Machine-learning estimates, not calculations

| compound | space group | case | theory | remark | result |
|---|---|---|---|---|---|
| alpha-quartz SiO2 | P3221 | Ge on Si's site next to Si on O's site | surrogate HSE06 | - | pairing energy for neutral pair from neutral constituents (energy released on pairing) 1.4 eV |
| monoclinic HfO2 | P21/c | Zr on Hf's site next to interstitial Cr | surrogate HSE06 | - | pairing energy for Zr_Hf^× + Cr_i^••• -> (Zr_Hf-Cr_i)^••• (energy released on pairing) 0.05 eV |
| 4H-SiC | - | Cl-Sc pair (Cl_C–Sc_Si) | ML-estimated HSE06 | - | pairing energy for Fermi level at the conduction band minimum (energy released on pairing) 0.78 eV |
| monoclinic ZnGaInO4 | P2/m | La-Sn pair (La_Zn–Sn_Ga), an ordered alloy | estimated HSE06 | - | pairing energy for La_Zn^• + Sn_Ga^• -> (La_Zn-Sn_Ga)^•• (energy released on pairing) -0.29 eV |
| bixbyite In2O3 | - | vacancy-assisted diffusion of substitutional Li on In sites, charge state -5 | surrogate HSE06 | - | migration barrier 1.61 eV |
| rock salt MgO | - | Nb-Cu pair (Nb_Mg–Cu_i) | ML-predicted HSE06 | shallow levels aren't counted | (+3/+2) defect level below the bottom of the conduction band 3.4 eV |
| rutile GeO2 | - | Al-C pair (Al_Ge–C_i) | ML-HSE06 | - | pairing energy for neutral pair from neutral constituents (energy released on pairing) 3.57 eV |
| wurtzite ZnO | - | Li-Mn pair (Li_Zn–Mn_i) | ML-estimated HSE06 | - | pairing energy for neutral pair from neutral constituents (energy released on pairing) 3.15 eV |
| monoclinic ZrO2 | - | Cl-Nb pair (Cl_O–Nb_Zr) | surrogate HSE06 | shallow levels aren't counted | (−1/−2) defect level above the top of the valence band 5.14 eV |
| diamond cubic Si | Fd-3m | C-Mn pair (C_Si–Mn_i) | ML-predicted HSE06 | shallow levels aren't counted | (+2/+1) defect level above the top of the valence band 0.25 eV |
| anatase (TiO2) | - | Ta-Cl pair (Ta_Ti–Cl_i) | ML-HSE06 | - | pairing energy for Ta_Ti^• + Cl_i′ -> (Ta_Ti-Cl_i)^× (energy released on pairing) 0.15 eV |
| zinc-blende GaAs | F-43m | Mg on Ga's site next to Nb on Ga's site | ML-HSE06 | - | pairing energy for neutral pair from neutral constituents (energy released on pairing) 1.06 eV |
| zinc blende InP | - | O_i diffusion, charge state -2 | ML-estimated r2SCAN | - | migration barrier 1.79 eV |
| bixbyite Sc2O3 | - | Sb_i diffusion, charge state +1 | estimated HSE06 | - | migration barrier 1.35 eV |
| wurtzite BeO | - | Sb_i diffusion, charge state +5 | ML-predicted r2SCAN | - | migration barrier 3.9 eV |
| zircon-type HfSiO4 | - | I_i diffusion, charge state +3 | surrogate r2SCAN | - | migration barrier 1.06 eV |
| orthorhombic YF3 | - | Cr_i diffusion, charge state +3 | surrogate r2SCAN | - | migration barrier 1.92 eV |
| α-Al2O3 | - | C-Li pair (C_Al–Li_Al) | ML-estimated HSE06 | shallow levels aren't counted | (0/−1) defect level above the top of the valence band 1.48 eV |
| β-Ga2O3 | C2/m | B-P pair (B_Ga–P_Ga) | ML-estimated HSE06 | shallow levels aren't counted | (+3/+2) defect level above the top of the valence band 0.09 eV |
| cubic GaP | - | F-Sr pair (F_P–Sr_Ga) | ML-HSE06 | shallow levels aren't counted | (0/−1) defect level below the bottom of the conduction band 0.81 eV |
| SnO2 | P42/mnm | Hf migration by the interstitial mechanism, rutile, charge +3 | surrogate r2SCAN | - | migration barrier 1.33 eV |
| wurtzite GaN | P63mc | Cl on N's site next to Si on Ga's site | estimated HSE06 | - | pairing energy for Cl_N^•• + Si_Ga^• -> (Cl_N-Si_Ga)^••• (energy released on pairing) -1.36 eV |
| diamond-cubic C | - | As_i diffusion, charge state +1 | surrogate r2SCAN | - | migration barrier 4.52 eV |
| wurtzite AlN | - | Li-Na pair (Li_i–Na_i) | surrogate HSE06 | shallow levels aren't counted | (+2/0) defect level above the top of the valence band 4.67 eV |
| fluorite-type CaF2 | - | vacancy-assisted diffusion of substitutional Cl on F sites, charge state +1 | estimated r2SCAN | - | migration barrier 1.75 eV |
| diamond-cubic Ge | Fd-3m | N on Ge's site next to interstitial Cr | surrogate HSE06 | - | pairing energy for neutral pair from neutral constituents (energy released on pairing) 2.01 eV |
| bulk 2H-MoS2 | - | F_i diffusion, charge state +1 | ML-estimated r2SCAN | - | migration barrier 1.27 eV |
| cuprite Cu2O | - | Zn-vacancy pair (Zn_Cu–v_Cu) | ML-predicted HSE06 | - | pairing energy for neutral pair from neutral constituents (energy released on pairing) 2.36 eV |
| monoclinic ZrHfO4 | Pc | Na-Ta pair (Na_Zr–Ta_Hf), an ordered alloy | ML-predicted HSE06 | - | pairing energy for Na_Zr′′′ + Ta_Hf^• -> (Na_Zr-Ta_Hf)′′ (energy released on pairing) 0.69 eV |
| β-Si3N4 | P6_3/m | K-Y pair (K_Si–Y_Si) | estimated HSE06 | shallow levels aren't counted | (+1/0) defect level above the top of the valence band 0.74 eV |
| B3 AlAs | - | K-Te pair (K_Al–Te_As) | estimated HSE06 | - | pairing energy for Fermi level at the conduction band minimum (energy released on pairing) 1.02 eV |
| BAs | F-43m | Nb migration by the vacancy mechanism, zinc-blende, on B's site, paired with a vacancy of B, charge -2 | ML-predicted r2SCAN | - | migration barrier 3.54 eV |